Rough figures, taken from calculations and perturbed at random

Calculations on a F–S defect pair (F_{i}–S_{O}) in monoclinic HfO2 (P2_1/c, no. 14) with approximate hybrid DFT (HSE06) (remark: S_O–F_i(+5) can rearrange into a lower defect; the host may rearrange around S_O–F_i(+5); S_O–F_i(+5) may not be converged; S_O–F_i(+3) can rearrange into a lower defect; S_O–F_i can rearrange into a lower defect; the host may rearrange around S_O–F_i(+3)) yield a (3+/5+) level relative to the valence band maximum of 0.67 eV. With approximate hybrid DFT (HSE06), we obtain for a C–B defect pair (C_{i}–B_{C}) in 4H-SiC (P6_3mc, no. 186) (remark: B_C–C_i(+1) has rearranged away from the named sites) a (-/+) level relative to the valence band maximum of 2.61 eV. Calculations on a sulfur divacancy (Vac_{S}–Vac_{S}) in zincblende ZnS with approximate hybrid DFT (HSE06) yield a (2+/4+) level relative to the valence band maximum of 0.14 eV. Calculations on Al on Sc's site next to N on O's site in cubic Sc2O3 (Ia-3) with approximate hybrid DFT (HSE06) (remark: Al_Sc–N_O(+5) can rearrange into a lower defect; the host may rearrange around Al_Sc–N_O(+5)) yield a (4+/5+) level relative to the valence band maximum of 0.48 eV. With approximate hybrid DFT (HSE06), we obtain for a F–Ti defect pair (F_{i}–Ti_{Zr}) in m-ZrO2 (remark: Ti_Zr–F_i(+1) can rearrange into a lower defect; Ti_Zr–F_i(+1) is lower with its parts further apart; the host may rearrange around Ti_Zr–F_i(+1); a lower state of Ti_Zr–F_i(+1) may be missing; the host may rearrange around Ti_Zr–F_i(0); Ti_Zr–F_i can rearrange into a lower defect) a (0/+) level relative to the valence band maximum of 0.66 eV. Calculations on Mg on Ti's site in tetragonal SrTiO3 (I4/mcm) with approximate hybrid DFT (HSE06) (remark: sensitive to the host's soft mode; the perfect host can distort, which the reference lacks; the host may rearrange around Mg_Ti(0)) yield a (2-/0) level relative to the valence band maximum of 0.61 eV. Calculations on a Zn–Ti defect pair (Zn_{Al}–Ti_{Al}) in aluminum nitride (AlN) with approximate hybrid DFT (HSE06) (remark: at or just beyond a band edge in HSE06) yield a (2-/-) level relative to the valence band maximum of 5.06 eV. With approximate hybrid DFT (HSE06), we obtain for a H–Si defect pair (H_{i}–Si_{Al}) in theta-Al2O3 (C2/m, no. 12) a (0/2+) level relative to the valence band maximum of 3.64 eV. Calculations on a vacancy–Zn defect pair (Vac_{In}–Zn_{Ga}) in indium gallium zinc oxide (InGaZnO4) (P2/m, no. 10) (ordered alloy structure) with approximate hybrid DFT (HSE06) (remark: Zn_Ga–v_In(-4) can rearrange into a lower defect; Zn_Ga–v_In(-4) may not be converged; Zn_Ga–v_In can rearrange into a lower defect) yield a (4-/3-) level relative to the valence band maximum of 2.18 eV. Calculations on Zr on Si's site next to interstitial Cu in α-quartz SiO2 (P3221) with approximate hybrid DFT (HSE06) (remark: the host may rearrange around Zr_Si–Cu_i(-1)) yield a (-/+) level relative to the valence band maximum of 5.54 eV. With approximate hybrid DFT (HSE06), we obtain for a H–B defect pair (H_{i}–B_{Ge}) in zincblende SiGe (F-43m, no. 216) (ordered alloy structure) a (2-/0) level relative to the valence band maximum of 0.97 eV. With approximate hybrid DFT (HSE06), we obtain for a Mo–C defect pair (Mo_{In}–C_{O}) in bixbyite In2O3 (remark: a level of C_O–Mo_In may be missing; at or just beyond a band edge in HSE06) a (0/+) level relative to the valence band maximum of 2.7 eV. With approximate hybrid DFT (HSE06), we obtain for Al on C's site next to B on C's site in C (Fd-3m) a (2-/-) level relative to the valence band maximum of 4.01 eV. Calculations on a La–La defect pair (La_{Ca}–La_{Ca}) in calcium fluoride (CaF2) (Fm-3m, no. 225) with approximate hybrid DFT (HSE06) yield a (+/2+) level relative to the valence band maximum of 7.73 eV. With approximate hybrid DFT (HSE06), we obtain for Sr on Hf's site next to Y on Hf's site in HfZrO4 (Pc) (an ordered alloy) (remark: the host may rearrange around Sr_Hf–Y_Hf(+2); the host may rearrange around Sr_Hf–Y_Hf(+1)) a (+/2+) level relative to the valence band maximum of 0.68 eV. With approximate hybrid DFT (HSE06), we obtain for Se on Si's site in diamond cubic Si (Fd-3m) a (0/+) level relative to the valence band maximum of 1.32 eV. With approximate hybrid DFT (HSE06), we obtain for an In–Cu defect pair (In_{Ga}–Cu_{Ga}) in gallium arsenide (GaAs) a (-/0) level relative to the valence band maximum of -0.13 eV. With approximate hybrid DFT (HSE06), we obtain for a N–La defect pair (N_{O}–La_{Hf}) in zircon-type HfSiO4 a (-/0) level relative to the valence band maximum of 2.17 eV. Calculations on the In–vacancy pair (Vac_{Ge}–In_{Ge}) in Ge with approximate hybrid DFT (HSE06) yield a (-/0) level relative to the valence band maximum of 0.05 eV. With approximate hybrid DFT (HSE06), we obtain for a Sn–Sn defect pair (Sn_{Ga}–Sn_{Ga}) in gallium nitride (GaN) a (+/2+) level relative to the valence band maximum of 2.93 eV. With approximate hybrid DFT (HSE06), we obtain for a Ga–S defect pair (Ga_{i}–S_{O}) in beta-Ga2O3 (remark: S_O–Ga_i(+3) may not be converged) a (+/3+) level relative to the valence band maximum of 2.81 eV. Calculations on C on N's site next to O on N's site in beta-Si3N4 (P63/m) with approximate hybrid DFT (HSE06) yield a (+/2+) level relative to the valence band maximum of 0.6 eV. With approximate hybrid DFT (HSE06), we obtain for F on O's site next to a vacancy of N in Si2N2O (Cmc21) (remark: F_O–v_N(+4) may not be converged; F_O–v_N can rearrange into a lower defect; at or just beyond a band edge in HSE06) a (2+/4+) level relative to the valence band maximum of 0.47 eV. With approximate hybrid DFT (HSE06), we obtain for a N–N defect pair (N_{O}–N_{O}) in anatase TiO2 (I4_1/amd, no. 141) (remark: N_O–N_O(+6) may not be converged; a level of N_O–N_O may be missing) a (4+/6+) level relative to the valence band maximum of 1.26 eV. Calculations on C on N's site next to C on N's site in h-BN (P63/mmc) with approximate hybrid DFT (HSE06) yield a (2-/-) level relative to the valence band maximum of 3.92 eV. With approximate hybrid DFT (HSE06), we obtain for a vacancy–Mg defect pair (Vac_{P}–Mg_{Ga}) in gallium phosphide (GaP) a (2-/-) level relative to the valence band maximum of 1.15 eV. Calculations on a vacancy–N defect pair (Vac_{O}–N_{O}) in ZrSiO4 (I4_1/amd, no. 141) with approximate hybrid DFT (HSE06) yield a (2+/3+) level relative to the valence band maximum of 1.25 eV. With approximate hybrid DFT (HSE06), we obtain for a N–F defect pair (N_{O}–F_{O}) in rutile GeO2 (P4_2/mnm, no. 136) (remark: F_O–N_O(+6) may not be converged; F_O–N_O(+4) may not be converged; the host may rearrange around F_O–N_O(+6)) a (4+/6+) level relative to the valence band maximum of 0.01 eV. Calculations on a vacancy–Re defect pair (Vac_{W}–Re_{W}) in tungstenite (WS2) (P6_3/mmc, no. 194) with approximate hybrid DFT (HSE06) (remark: Re_W–v_W(-3) may not be converged) yield a (3-/2-) level relative to the valence band maximum of 1.71 eV. Calculations on a Ge–Ge defect pair (Ge_{La}–Ge_{La}) in hexagonal La2O3 with approximate hybrid DFT (HSE06) yield a (0/2+) level relative to the valence band maximum of 3.19 eV.